Ti11CuP8 (Pbam) by ML-r2SCAN => rigidity modulus 90 GPa